Estimates, from a fitted model

# ML-estimated energy gap [eV]; ML-estimated melting point [K]; ML-estimated atomic volume Ω [Å³]
BaCdGeS4, 3.31 1313 26.2
CrI2.8Br0.2, 0.93 812 32.8
cesium cadmium telluride (Cs6CdTe4), 2.68 998 48.2
V3As2Se9, 0.72 945 22.7
manganese lead sulfide (MnPb2S4), 1.05 1081 23.6
CuIn0.7Sb0.3O2, 2.15 1478 13.77
Ba3In2(VO4)4, 2.74 1494 15.00
MgAg2(VS3)2, 0.64 1174 19.06